# ML estimates

Crystal & Symmetry & Method & Result \\
\hline
KTaO$_{3}$ & I4$_{1}$, #80 & ML-r2SCAN and HSE06 & high-frequency relative permittivity 3.62 \\
Y9InSi3S21 & R3 & ML-r2SCANh & high-frequency relative permittivity 6.18 \\
Fr$_{4}$RbAu$_{5}$ & I4/m, #87 & ML-r2SCAN and r2SCAN+rVV10 & high-frequency relative permittivity 5.00 \\
KI & Pmma, #51 & ML-DFT-r2SCAN & optical dielectric constant calculated with r2SCAN 2.86 \\
Ba$_{2}$YNbO$_{6}$ & P312, #149 & ML-DFT-r2SCAN & high-frequency relative permittivity 4.35 \\
NbIrSr$_{2}$O$_{6}$ & C2/m & ML-DFT-HSE06 & high-frequency relative permittivity 5.54 \\
B$_{31}$AsN$_{32}$ & Imm2, #44 & ML-DFT-r2SCAN & optical dielectric constant calculated with r2SCAN 4.24 \\
RbCoFeF$_{6}$ & P$\bar{1}$, #2 & ML-r2SCAN+U and HSE06 & high-frequency relative permittivity 2.26 \\
C13H14I2CoTi2 & Imm2 & ML-r2SCAN+rVV10 and HSE06 & high-frequency relative permittivity 3.68 \\
Bi$_{2}$Si$_{2}$O$_{7}$ & Fd$\bar{3}$m, #227 & ML-DFT-r2SCAN & optical dielectric constant calculated with r2SCAN 5.44 \\
LiGe$_{3}$P$_{3}$ & Pbam, #55 & ML-DFT-r2SCAN & optical dielectric constant calculated with r2SCAN 10.0 \\
Ca$_{3}$Mg$_{4}$Cd$_{12}$CuO$_{20}$ & P2$_{1}$/m, #11 & ML-DFT-r2SCAN & optical dielectric constant calculated with r2SCAN 4.87 \\